## Al3Ga13Te10As16 (space group P1)
ML-r²SCAN+rVV10 results
orientation-averaged linear expansion coefficient α(300 K): 7 ppm/°C

## Sc2NiN (space group Pmmn)
ML-r²SCAN, quasi-harmonic to first order results
mean linear thermal expansion coefficient at room temperature from r2SCAN: 9 ppm/°C

## rhombohedral Zr3Ga (space group R-3c, #167)
ML-DFT-r2SCAN results
orientation-averaged linear expansion coefficient α(300 K): 9 ppm/°C

## tetragonal ZrTi2Ga5 (space group I4/mmm, #139)
ML-r²SCAN, quasi-harmonic to first order results
mean linear thermal expansion coefficient at room temperature from r2SCAN: 12 ppm/°C

## hexagonal Te3SeO12 (space group P6_3, #173)
ML-r²SCAN+rVV10 results
orientation-averaged linear expansion coefficient α(300 K): 7 ppm/°C

## cubic V2CoGa (space group F-43m, #216)
ML-r²SCAN, quasi-harmonic to first order results
mean linear thermal expansion coefficient at room temperature from r2SCAN: 10 ppm/°C

## hexagonal Y3Co7B2 (space group P6_3/mmc, #194)
ML-DFT-r2SCAN results
orientation-averaged linear expansion coefficient α(300 K): 11 ppm/°C

## orthorhombic Ca3ZnGa4O10 (space group Pca2_1, #29)
ML-r²SCAN, quasi-harmonic to first order results
mean linear thermal expansion coefficient at room temperature from r2SCAN: 8 ppm/°C

## orthorhombic Sr2Nd2O5 (space group Ima2, #46)
ML-DFT-r2SCAN results
orientation-averaged linear expansion coefficient α(300 K): 10 ppm/°C

## rhombohedral ZrWN2 (space group R-3m, #166)
ML-r²SCAN, quasi-harmonic to first order results
mean linear thermal expansion coefficient at room temperature from r2SCAN: 7 ppm/°C

## Sr3MgIrO6 (space group R-3c)
ML-r²SCAN, quasi-harmonic to first order results
mean linear thermal expansion coefficient at room temperature from r2SCAN: 12 ppm/°C

## tetragonal Ta5TiFe9Si6 (space group I4/mmm, #139)
ML-DFT-r2SCAN results
orientation-averaged linear expansion coefficient α(300 K): 7 ppm/°C

## cubic Ge8Pt4Ga (space group Fd-3m, #227)
ML-DFT-r2SCAN results
orientation-averaged linear expansion coefficient α(300 K): 11 ppm/°C

## tetragonal LiGe (space group I4_1/amd, #141)
ML-DFT-r2SCAN results
orientation-averaged linear expansion coefficient α(300 K): 28 ppm/°C

## orthorhombic Ti3ZnN (space group Cmcm, #63)
ML-r²SCAN, quasi-harmonic to first order results
mean linear thermal expansion coefficient at room temperature from r2SCAN: 8 ppm/°C

## hexagonal Sc6ON2 (space group P-6m2, #187)
ML-DFT-r2SCAN results
orientation-averaged linear expansion coefficient α(300 K): 9 ppm/°C

## cubic GaW3 (space group Fm-3m, #225)
ML-DFT-r2SCAN results
orientation-averaged linear expansion coefficient α(300 K): 6 ppm/°C

## tetragonal Nb3Ge2 (space group P4/mbm, #127)
ML-r²SCAN, quasi-harmonic to first order results
mean linear thermal expansion coefficient at room temperature from r2SCAN: 8 ppm/°C

## Ca3ZnS4 (space group I-42m)
ML-r²SCAN, quasi-harmonic to first order results
mean linear thermal expansion coefficient at room temperature from r2SCAN: 6 ppm/°C

## cubic In2BSb3 (space group F-43m, #216)
ML-r²SCAN+rVV10, quasi-harmonic to first order results
mean linear thermal expansion coefficient at room temperature from r2SCAN: 5 ppm/°C

## rhombohedral Hf2WCr3 (space group R-3m, #166)
ML-r²SCAN, quasi-harmonic to first order results
mean linear thermal expansion coefficient at room temperature from r2SCAN: 6 ppm/°C

## Ag2PoS3 (space group Cc)
ML-r²SCAN, quasi-harmonic to first order results
mean linear thermal expansion coefficient at room temperature from r2SCAN: 14 ppm/°C

## dmitryivanovite (CaAl2O4)
ML-r²SCAN, quasi-harmonic to first order results
mean linear thermal expansion coefficient at room temperature from r2SCAN: 9 ppm/°C

## tetragonal Ni2Ge (space group I4/mmm, #139)
ML-r²SCAN, quasi-harmonic to first order results
mean linear thermal expansion coefficient at room temperature from r2SCAN: 14 ppm/°C